NbPtBi (space group F-43m) by ML-DFT-HSE06 => optical dielectric constant 23.1
SrIn2Bi2Te7 (space group P-3m1) by ML-r2SCAN and r2SCAN+rVV10 => optical dielectric constant 12.5
rhabdophane-type NdPO4 by ML-DFT-r2SCAN => r2SCAN high-frequency relative permittivity 2.82
YMnF5 (space group C2/c) by ML-DFT-HSE06 => optical dielectric constant 2.10
HgGa2S2 (space group R-3m) by ML-r2SCAN and r2SCAN+rVV10 => optical dielectric constant 6.89
ZrGe2PbO8 (space group Cm) by ML-DFT-r2SCAN => r2SCAN high-frequency relative permittivity 4.78
TcPb5O9 (space group P2/c) by ML-DFT-r2SCAN => r2SCAN high-frequency relative permittivity 6.09
La4Ge3Se12 (space group R3c) by ML-DFT-r2SCAN => optical dielectric constant 8.4